These calculated values have been blurred a little, so none is exact

With approximate HSE, we obtain for a substitutional Ti impurity at the Hf site next to a H interstitial defect in o-HfO2 (Pca21) a (+2/+1) charge transition level above the VBM of 0.74 eV.